ML estimates for known or invented materials (not simulated directly):

We ran ML-r2SCAN+rVV10 with HSE06 band edges on Cl incorporated on the O sublattice (ClO) in monoclinic PdSeO3 (palladium selenite) (P21/m, No. 11) (remark: further charges may be stable) and found that its (+/0) defect level above the top of the valence band is 1.22 eV.

When trigonal Ba1 Mg1 Na1 Ni1 O6 (P312, No. 149) is calculated with ML-r2SCAN+U, the m_h* is 5.1 m_e.

When the (101) face of orthorhombic Ba6 Ir2 Rh1 (Pnnm, No. 58) is calculated with ML-DFT-r2SCAN, the r²SCAN adsorption energy of OH is -1.98 eV.

When Se incorporated on the P sublattice (SeP) in cubic As1 In4 P3 (P-43m, No. 215) is calculated with ML-DFT-HSE06 (remark: further charges may be stable), the (+/0) defect level above the top of the valence band is 1.14 eV.

When KTa0.75Nb0.25O3/PbTiO3 on KTaO3(001) is calculated with an ML model of a dielectric-dependent hybrid + spin-orbit coupling (remark: this method failed a lab check), the conduction-band offset (second layer minus the first layer) is 0.05 eV.

When amorphous Ge12Ga21Se67 is calculated with ML-DFT-r2SCAN (remark: a learned potential made the glass), the ε(0) is 10.4.

We ran ML-r2SCAN with HSE06's shift on amorphous Sb53Se47 (remark: a learned potential made the glass; this method failed a lab check) and found that its estimated E_g (Tauc) is 0.75 eV.

We ran ML-r2SCAN+rVV10 with HSE06 band edges on the tetragonal WSi2 (001)/cubic PbS (100) interface (remark: this method failed a lab check) and found that its Schottky barrier height for electrons is -0.12 eV.

When the (21-31) face of rhombohedral Be1 Bi1 Cs4 Sb1 (R3m, No. 160) is calculated with ML-DFT-r2SCAN, the IP is 2.14 eV.

When the K0.5Ag0.5Nb0.75Sb0.25O3/PbZrO3 heterojunction, strained to K0.5Ag0.5Nb0.75Sb0.25O3 (001) is calculated with an ML model of a dielectric-dependent hybrid + spin-orbit coupling (remark: this method failed a lab check), the conduction-band offset (second layer minus the first layer) is 1.13 eV.

When hexagonal Ru1 Zn2 (P63/mmc, No. 194) is calculated with ML-DFT-r2SCAN, the estimated energy gap is 0.00 eV.

When monoclinic Cr1 Cu1 F8 (P2, No. 3) is calculated with ML-r2SCAN+U+rVV10, the estimated energy gap is 0.87 eV.